Estimates for ideal, clean interfaces

formula & method & work of separation [J/m²] \\
\hline
sodium telluride (111) (Fm3̄m)/lead sulfide (100) (Fm3̄m) stack & estimated r²SCAN+rVV10 & 0.41 \\